# Machine-learning estimates for known or invented materials (not simulated directly)

amorphous SiO2/HfO2 with an oxide layer of 50% Pr and 50% Nd | ML-r2SCAN (remark: a learned potential made the glass; this method failed a lab check; the HfO2 is largely crystalline) | ΔVt: -0.61 V
amorphous Sn59Zn32W9 oxide | ML-r2SCAN (remark: a learned potential made the glass) | static relative permittivity εr: 15
Ni2GaAs3 (Pnma), (011) surface | ML-r2SCAN | E_surf: 0.8 J/m²
Na2TiN2 (Ibam) | ML-r2SCAN | predicted energy gap: 2.0 eV
1L-ZrNCl on a CoSi2(110) electrode | ML-r²SCAN+rVV10 | work of adhesion W_adh for rigid separation: 0.3 J/m²
In2CsF5 (C2/c), point defect Cs_i | ML-r²SCAN+rVV10 with HSE06 band edges (remark: further charges may be stable) | acceptor ionization energy (0/-1): 3.1 eV
RbSiBi (Imm2) | ML-r2SCAN | r2SCAN-BTE orientationally averaged lattice thermal conductivity at room temperature in the isotopically pure limit: 0.4 W/m-K
MoSi3/amorphous HfO2 | ML-r2SCAN (remark: a learned potential made the glass) | work of adhesion Wad for rigid separation: 1.7 J/m²